Estimates from a network trained on simulations for materials that may not exist.

With ML-r2SCAN meta-GGA, we obtain for KSeF5 [Cc] a hole mass of 11.4 m_e. With ML-r2SCAN meta-GGA, we obtain for Li$_8$CrBi$_2$RhO$_{12}$ [Cc] a hole mass of 10.8 m_e.